Learned estimates of DFT results for known or invented materials

ML-r²SCAN run on Sr5CuNiO8 [C2/m] finished: sub-bandgap reflectance = 0.17
ML-r²SCAN run on Ag1 B1 Ca2 O4 [C2/c] finished: sub-bandgap reflectance = 0.10
ML-r2SCAN and r2SCAN+rVV10 run on Be5Te4Se [I-4m2] finished: sub-bandgap reflectance = 0.20
ML-HSE06 run on Ca3 Ga1 P3 [P63/m] finished: sub-bandgap reflectance = 0.22
ML-r2SCAN and r2SCAN+rVV10 run on Au3 I4 Te4 Y1 [P-42m] finished: sub-bandgap reflectance = 0.27
ML-HSE06 run on Al2 Mg2 O5 [Fmmm] finished: sub-bandgap reflectance = 0.067
ML-r²SCAN run on C1 O3 Zr1 [Cm] finished: sub-bandgap reflectance = 0.11
ML-r2SCAN+U and HSE06 run on Fe3 O5 Ti1 [P213] finished: sub-bandgap reflectance = 0.15
ML-r2SCAN+rVV10 and HSE06 run on C8H8Br2CoSe2S2 [C2/c] finished: sub-bandgap reflectance = 0.10
ML-r²SCAN run on Ca4SnBi4 [P212121] finished: sub-bandgap reflectance = 0.35
ML-r2SCAN+U and HSE06 run on Cr(SeO3)2 [P41212] finished: sub-bandgap reflectance = 0.10
ML-r2SCAN+U and HSE06 run on B1 F5 Li1 [C2/c] finished: sub-bandgap reflectance = 0.024
ML-HSE06 run on Cd1 O4 S1 [Pmn21] finished: sub-bandgap reflectance = 0.063
ML-HSE06 run on Ba13TlGe4N15 [Pbam] finished: sub-bandgap reflectance = 0.17
ML-HSE06 run on Cu6 S9 Si2 Ti1 [Imm2] finished: sub-bandgap reflectance = 0.21
ML-HSE06 run on Ba1 Hf1 O5 Si1 [C2/c] finished: sub-bandgap reflectance = 0.08
ML-r2SCAN+U and HSE06 run on O4 P2 Si1 [Pnma] finished: sub-bandgap reflectance = 0.08
ML-r²SCAN run on Ba2 H4 Pd1 [Pnma] finished: sub-bandgap reflectance = 0.19
ML-r2SCAN+U and HSE06 run on Ca2 O11 P3 V1 [P21/c] finished: sub-bandgap reflectance = 0.064
ML-HSE06 run on Ca2 S5 Te2 [P-1] finished: sub-bandgap reflectance = 0.25
ML-r2SCAN and r2SCAN+rVV10 run on Ba3 Cl1 Ga1 Te4 [Pnma] finished: sub-bandgap reflectance = 0.18
ML-HSE06 run on Ge2 Mg3 Ni3 O18 Si4 [P21/c] finished: sub-bandgap reflectance = 0.07
ML-r2SCAN and r2SCAN+rVV10 run on RbAlTe2 [I4/mcm] finished: sub-bandgap reflectance = 0.15
ML-PBEsol+U run on Bi2 Ce2 Hg1 S8 Se1 [Ama2] finished: sub-bandgap reflectance = 0.29